Estimates, from a fitted model

ML-estimated elastic stiffness constant C13 [GPa]:
FeLiOHSe | 28.3
KC$_3$ | 9.8
tetragonal SnAuSm (I4/mmm) | 52
tetragonal InAsS$_4$ (I$\bar{4}$) | 22.2
S$_{0.2}$Se$_{0.8}$ | 17.8
Al$_{0.3}$Sc$_{0.7}$N | 106